Neural-network predictions for real and hypothetical materials (not first-principles results):

crystal; space group; system; functional; migration barrier [eV]
Li4YZnP3; No. 160; Li vacancy migration, ion charge: 3, path: the easiest; ML-HSE06 on a learned potential's paths; 0.60